ML estimates for materials that may not exist.

ML-DFT-r2SCAN run on melt-quenched amorphous Si–Al–Y–O–N (24.9 at.% Si, 11.52 at.% Al, 0.74 at.% Y, 52.16 at.% O and 10.68 at.% N) (remark: a learned potential made the glass) finished: predicted Eg (with band tails) = 3.89 eV
ML-DFT-r2SCAN run on La6MgZnSiGeP10 [C2/c] finished: ε(0) = 26.9
ML-DFT-r2SCAN run on amorphous alumina covered by PdW, interfacial oxygen 2 nm⁻² (remark: a learned potential made the glass; this method failed a lab check) finished: effective work function (EWF) = 4.68 eV
ML-DFT-r2SCAN run on TiTa3Co2 [P4/m] finished: predicted band gap = 0.00 eV
ML-r²SCAN+rVV10 with HSE06 band edges run on Pm-3m NdB6(111) on R-3m RbYS2(10-14) (remark: this method failed a lab check; 4f levels left out) finished: n-SBH = 0.87 eV
ML-DFT-r2SCAN run on Y2V3Sb7Ir4Os [P-1] finished: formation energy from the elements = -0.54 eV/atom
ML-r²SCAN+U run on LiWO3 [P-1], (010)-oriented surface finished: surface energy γ = 0.55 J/m2
ML-DFT-r2SCAN run on amorphous Co78B17Ca5 (remark: a learned potential made the glass) finished: energy of formation = 0.06 eV/atom
ML-DFT-r2SCAN run on Y2ThAlN [P4/mmm] finished: ħω_p = 3.47 eV
ML-r²SCAN+rVV10 run on Sb4TeSe5 [Pmn21] (remark: without LO-TO splitting) finished: ω_max(Γ) = 214 cm⁻¹
ML-r²SCAN+rVV10 run on cubic sodium iodide (100)/hexagonal molybdenum ditelluride (0001) junction (remark: this method failed a lab check) finished: interfacial work of separation = 0.24 J/m2
ML-DFT-PBEsol run on BaCaSn2Te2O12 [P21] finished: G-modulus = 54 GPa
ML-r²SCAN+rVV10 run on YTl2Sn6Te10 [Pm-3m], neutral Te vacancy, Te-rich finished: E_form = 1.15 eV
ML-DFT-r2SCAN run on GaO(OH) [R3m] finished: ε(0) = 8.6
ML-r²SCAN+rVV10 run on C13H15NO2 [Fm-3] finished: predicted band gap = 3.67 eV
ML-r²SCAN with HSE06's shift run on melt-quenched amorphous Al–Si–Sr–O (21.3 at.% Al, 13.3 at.% Si, 3.4 at.% Sr and 62 at.% O) (remark: a learned potential made the glass; this method failed a lab check) finished: predicted Tauc bandgap Eg = 6.11 eV
ML-r²SCAN+rVV10 run on melt-quenched amorphous Hf–Ba–O–N (32.7 at.% Hf, 7.2 at.% Ba, 35.5 at.% O and 24.7 at.% N) (remark: a learned potential made the glass) finished: mass density (ρ) = 8.81 g/cm3
ML-r²SCAN+rVV10 with HSE06 band edges run on orthorhombic zirconia(110) deposited on tetragonal tin dioxide (110) finished: valence band offset ΔEv (positive if lower in the substrate) = 0.15 eV
ML-DFT-r2SCAN run on Sb12Ru12O41 [I-4m2], neutral vacancy on the oxygen sublattice, in the oxygen-rich limit finished: E_form = 2.29 eV
ML-DFT-r2SCAN run on amorphous As73Sr27 oxynitride with 32% N (remark: a learned potential made the glass) finished: ΔEf = -1.69 eV/atom
ML-r²SCAN+rVV10 run on melt-quenched amorphous Ta–Al–Ti–Ga–O (15.8 at.% Ta, 8.1 at.% Al, 6.8 at.% Ti, 1.6 at.% Ga and 67.7 at.% O) (remark: a learned potential made the glass) finished: mass density (ρ) = 6.01 g/cm3
ML-DFT-r2SCAN run on a-SiO2/(Ca,La)Ox/a-HfO2 (interlayer with Ca:La = 50:50 and 3.6×10¹⁴ cations cm⁻²) (remark: a learned potential made the glass; this method failed a lab check; the HfO2 is largely crystalline) finished: threshold voltage shift = -0.789 V
ML-r²SCAN with HSE06 band edges run on Sr3Al2Cl12 [Pnnm], calcium dopant on an aluminum site, optimal growth conditions for forming the defect (remark: further charges may be stable) finished: defect formation energy at mid-gap = 0.79 eV
ML-r²SCAN+rVV10 with HSE06 band edges run on orthorhombic lanthanum yttrium oxide (110) deposited on rhombohedral Bi2GeTe4(0001) finished: valence band offset ΔEv (positive if lower in the substrate) = -1.15 eV